Predictions of a model fitted to DFT for known or invented materials.

V4CNS2 (P-3m1) by ML-r2SCAN => formation energy per atom -1.0 eV per atom
RuY/a-SiO2 by ML-r2SCAN (remark: a learned potential made the glass; this method failed a lab check) => eWF 3.2 eV
Na8TiP4 (Fd-3m), (100) surface by ML-r2SCAN => γ_surf 0.5 J/m^2
a-Te-Sb-Si (41 at.% Sb and 11 at.% Si, balance Te) by ML-r2SCAN+rVV10 (remark: a learned potential made the glass) => per-atom formation energy 0.0 eV per atom
amorphous silicon aluminum yttrium oxide (Si0.81Al0.11Y0.08O1.905) by ML-HSE06 (remark: a learned potential made the glass) => estimated gap with tail states 6.1 eV
Ni3N(10-11)/Ag2SO4(011) interface by ML-r2SCAN+rVV10 (remark: this method failed a lab check) => work of interfacial separation 1.9 J/m^2
TiAl/AlGaN2(0001) by ML-r2SCAN with HSE06 band edges (remark: this method failed a lab check) => n-type Schottky barrier 1.3 eV
orthorhombic Na2PdO2 (Immm, orthorhombic), V_Na^×, Na-rich by ML-r2SCAN => defect formation energy 2.5 eV
hexagonal CoNiSb6 (P6/mmm, hexagonal) by ML-r2SCAN => formation energy per atom 0.0 eV per atom
tetragonal Y8Sc32As35N5 (P-4m2, tetragonal) by ML-r2SCAN => bulk modulus K 94 GPa
Zr3Sc3TiTe6Rh (Amm2) by ML-r2SCAN => plasma frequency ωp 1.6 eV
K4Ta7(AsCl6)Cl42 (P1), (01-1) surface by ML-r2SCAN+D4 => γ_surf 0.1 J/m^2